A fitted model's guesses for materials that may not exist (not simulated directly):

barium stannate/LaSc0.5In0.5O3 heterojunction, pseudomorphic on YInO3(001) by an ML model of a dielectric-dependent hybrid with spin–orbit coupling (remark: this method failed a lab check) -> conduction band offset (LaSc0.5In0.5O3 relative to BaSnO3) 3.59 eV
orthorhombic Ag1 K1 S1 [Iba2] by ML-HSE -> predicted bandgap 2.41 eV
ZrTi on an amorphous alumina substrate, with 7 O/nm² at the interface by ML-r²SCAN (remark: a learned potential made the glass; this method failed a lab check) -> Φm,eff 3.50 eV
tetragonal Be3 Fe1 Pd2 [P4/mmm] by ML-r²SCAN -> Drude plasma energy ħΩ_p 4.68 eV